ML estimates for possibly hypothetical materials (not first-principles results)

At the ML-DD-RSH-CAM level, W on Ta's site in ScTaO4 (Pnc2) (remark: further charges may be stable) shows an ε(0/+) − E_v of 4.07 eV.
At the ML-DD-RSH-CAM level, the point defect Dy_Cd in rhombohedral Cd4ZnS5 (R3m) (remark: further charges may be stable; 4f levels left out) shows an ε(0/+) − E_v of 2.75 eV.
At the ML-DD-RSH-CAM level, the point defect As_Si in tetragonal ZnSiAs2 (I-42d) (remark: further charges may be stable) shows an ε(0/+) − E_v of 1.16 eV.
According to ML-r2SCAN+rVV10 with HSE06 band edges, interstitial H in CuHg2AlSe4 (I-4) (remark: further charges may be stable) has an ε(0/+) − E_v of 0.85 eV.